Machine-learning estimates for possibly hypothetical materials (not first-principles results).

Task: estimate the ML-r2SCAN result for rhombohedral Zn2CuSi(0001) [R-3m].
Answer: specific surface energy 0.7 J m⁻²

Task: estimate the ML-r2SCAN result for H solute in Co at 750 K.
Answer: ΔG_seg at grain boundaries -0.2 eV

Q: What does ML-r2SCAN give for amorphous Ge31Sn19Te50 (remark: a learned potential made the glass)?
A: The εs is 39.

Task: estimate the ML-HSE06+D3 result for monoclinic Ag2HgSnTe3S [Cm].
Answer: predicted band-gap energy 0.5 eV

Task: estimate the ML-HSE06 result for orthorhombic La3GaSe6 [Cmc2_1].
Answer: predicted band-gap energy 2.5 eV

Task: estimate the ML-r2SCAN result for crystalline HfTiC2 on a-ZrO2 (remark: a learned potential made the glass; this method failed a lab check).
Answer: effective work function of the metal on the dielectric 4.6 eV

Q: What does ML-r2SCAN give for triclinic Ba3Sr4Pb3S10 [P1]?
A: The optical dielectric constant calculated with r2SCAN is 5.7.

Q: What does ML-r²SCAN+rVV10 give for Na(110) in contact with LaPO4(001) (remark: this method failed a lab check)?
A: The interfacial cleavage energy is 0.5 J m⁻².